Estimated by a model fitted to DFT

Calculations on B migration by the interstitial mechanism in ZnO (P63mc) (wurtzite, charge +1) with ML-predicted r2SCAN yield a migration barrier of 1.05 eV.